Estimates for ideal, clean interfaces

We ran estimated r2SCAN+rVV10 on hexagonal C(0001) on top of Ti3AlC(100) and found that its ideal work of separation is 0.86 J/m^2. We ran estimated r2SCAN+rVV10 on FeSn(10-10) on top of TiO2(101) [I4_1/amd] (remark: this method failed a lab check: work of separation) and found that its ideal work of separation is 0.62 J/m^2. We ran estimated r2SCAN+rVV10 on the Ag(111)–NbO(110) interface (remark: this method has passed no lab check, and failed one on pairs that react) and found that its ideal work of separation is 2.11 J/m^2. When Be(10-11) on top of Ge(111) is calculated with estimated r2SCAN+rVV10 (remark: this method failed a lab check: work of separation), the ideal work of separation is 2.01 J/m^2. When ScNi2(100) on top of Nb5Si3(100) is calculated with estimated r2SCAN+rVV10, the ideal work of separation is 4.07 J/m^2. When R-3m LaCuO2(01-12) on P4/nmm PbClF(001) is calculated with estimated r2SCAN+rVV10, the ideal work of separation is 0.44 J/m^2. We ran estimated r2SCAN+rVV10 on Pa(110) on top of Bi2TeO5(100) (remark: this method failed a lab check: work of separation) and found that its ideal work of separation is 4.81 J/m^2. We ran estimated r2SCAN+rVV10 on SrNb4O6(001) on top of TmMg(100) and found that its ideal work of separation is 2.39 J/m^2.